Estimates, from a fitted model

# ML-estimated index of refraction
Zn2SiS4 2.28
Li19Mg3IBr24 1.77
SbO 2.82
Tl2Mn2S2.97Mo0.03O12 1.70
KGaMo0.08S1.92O8 1.59
KHo(WO4)2 2.04
H4Pb2FeBr2O4 1.99
Rb2Zn2PCO7 1.59
Ce2Nd4SO12 1.95